Estimates from a network trained on simulations (not simulated directly).

[ML-r2SCAN+rVV10 with HSE06 band edges] Pm-3m LaMg(100) on I-4 BPO4(100) (remark: this method failed a lab check): electron Schottky barrier = 2.7 eV
[ML-r2SCAN with HSE06 band edges] cadmium tin phosphide [I-42d, no. 122], P monovacancy (remark: further charges may be stable): donor level (+1/0) above E_v = 0.6 eV
[ML-r2SCAN and r2SCAN+rVV10] CaHf2SnS6 [Fmmm]: ε_s = 42
[an ML model of the study of a defect (r2SCAN, against HSE06's band edges)] magnesium zirconate [R3c, no. 161], Se interstitial (remark: further charges may be stable): defect formation energy E_f (E_F at midgap, most favorable chemical potentials) = 5.6 eV
[ML-r2SCAN+rVV10] BeSi₃Ni₃As₆P₂ [R3, no. 146], temperature: 300: direction-averaged phonon thermal conductivity of the isotopically pure crystal at 300 K from the Boltzmann transport equation with r2SCAN = 22 W m⁻¹ K⁻¹
[ML-r2SCAN+rVV10] Cs2KLuSb2 [Ibam], (211) surface, from the bulk band edges: VBM depth below vacuum = 2.8 eV
[ML-r2SCAN] W in the Pt matrix (T = 500 K): grain boundary segregation free energy = 0.0 eV
[ML-r2SCAN] amorphous Al44La31Sr25 oxide (remark: a learned potential made the glass): formation energy E_f = -3.3 eV/atom
[ML-r2SCAN] Zn₄NbIn(131) slab [Cmcm, no. 63]: surface energy = 1.2 J m⁻²
[ML-r2SCAN with HSE06 band edges] Hf₃Ge₂/Si(001) stack, with Te segregation (remark: this method failed a lab check): electron Schottky barrier = 0.2 eV
[ML-r2SCAN on a learned potential's paths] Ba3Cu3Zn8 [Immm], Zn migration by the vacancy mechanism, path: the easiest: E_m = 0.6 eV
[ML-r2SCAN] SrNdCuS3 [Pnma]: formation enthalpy = -1.9 eV/atom
[ML-r2SCAN] a-SiO₂ with a Pd₃Y metal gate (remark: a learned potential made the glass; this method failed a lab check): effective work function of the metal on the dielectric = 4.1 eV
[ML-r2SCAN] TiFe₁₄Ga(001) slab [Cmmm, no. 65]: ΔE_ads(CO) at the r²SCAN level = -2.1 eV
[ML-r2SCAN+rVV10 with HSE06 band edges] Cu₂ZnGeSe₄(101) grown on monoclinic BiVO₄(110): valence band offset E_v(Cu₂ZnGeSe₄) − E_v(BiVO₄) = 2.0 eV
[ML-r2SCAN] MgZnGeF₆ [P-31c, no. 163], one magnesium and one zinc atom with their lattice sites swapped, charge: 0: energy required to interchange two atoms on nearby lattice sites = -0.3 eV